Estimated by a model fitted to DFT

Formula, Space group, System, Functional, Result
wurtzite AlN, -, vacancy on the N sublattice next to an As-on-N substitution, estimated HSE, "complex binding energy ((As(N)-V(N))⁺ formed from As(N)⁰ + V(N)⁺, > 0 is attractive) 0.6 eV"
β-Ga₂O₃, C2/m, Li interstitial defect next to a Ba-on-Ga substitution, estimated HSE, "complex binding energy ((Ba(Ga)-Liᵢ)⁺ formed from Ba(Ga)⁰ + Liᵢ⁺, > 0 is attractive) 0.42 eV"
hexagonal BN, -, Y-on-B substitution next to antisite B on the N sublattice, surrogate HSE, "complex binding energy ((B(N)-Y(B))²⁺ formed from B(N)⁺ + Y(B)⁺, > 0 is attractive) 2.63 eV"
θ-Al2O3, C2/m, N on O's site next to P on Al's site, ML-estimated HSE, "complex binding energy (Fermi level in the middle of the gap, > 0 is attractive) 2.58 eV"